# Machine-learning estimates for real and hypothetical materials (not calculations)

ML-HSE06 gives a substitutional Si impurity at the Ga site in Ba2GaGeN (P2_1/m, No. 11) (remark: further charges may be stable) an ε(0/+) − Ev of 0.4 eV.

an ML model of a dielectric-dependent hybrid + SOC predicts that the CaSnO3/PbTi0.5Hf0.5O3 heterojunction on SrTiO3(001) (remark: this method failed a lab check) has a conduction band step from CaSnO3 to PbHf0.5Ti0.5O3 of -0.3 eV.

ML-r²SCAN predicts that Mn in Ni at 800 K has a ΔG_seg (bulk → GB) of -0.2 eV.

ML-r²SCAN predicts that Cs2HfMg3Al6W3O24 (R3m, No. 160) has an enthalpy of formation of -2.9 eV/atom.

ML-r²SCAN gives Al3InGa2P6 (Pm) an average electron effective mass of 0.4 m_0.

ML-r²SCAN gives the AgZn/CdSe(0001) interface an interfacial energy σ of 0.4 J m⁻².

ML-r²SCAN gives Nb3V2In2Sn2Pt5 (C2/m, No. 12) a bulk modulus K of 157 GPa.

ML-r²SCAN+rVV10 with HSE06 band edges gives the Mo(110)–SrMoO4(112) interface an n-type SBH of 0.8 eV.

ML-r²SCAN+rVV10 gives CsLi2I3 (Pbcn) a hole effective mass mp* of 2.0 m_0.

ML-r²SCAN predicts that intermetallic CaZnGaAl2 (P2_1/c, No. 14) has a plasma energy ħω_p of 4.5 eV.

ML-r²SCAN+rVV10 on a learned potential's paths predicts that S migration by the interstitial mechanism in MgS (Fm-3m) (path: the easiest) has a barrier height for migration of 0.2 eV.

ML-HSE06 + SOC predicts that Hg0.25Zn0.75S0.5625Se0.4375/GaAs on GaAs(001) (remark: this method failed a lab check) has a conduction band step from Hg0.25Zn0.75S0.5625Se0.4375 to GaAs of 0.3 eV.

ML-r²SCAN predicts that Zn3Sb2As4 (P2_1/c, No. 14) has an electronic dielectric permittivity εel (r2SCAN meta-GGA) of 15.

ML-r²SCAN+U and HSE06 predicts that lanthanum cobalt aluminum oxide (LaCo2AlO5) (C2, No. 5) has a static dielectric constant κ of 16.

ML-r²SCAN gives the Co/CdSe(10-10) interface an interfacial energy σ of 1.9 J m⁻².

ML-r²SCAN with HSE06 band edges predicts that Ta3B4 on AlGaSb2(110) (remark: this method failed a lab check) has an n-type SBH of 0.3 eV.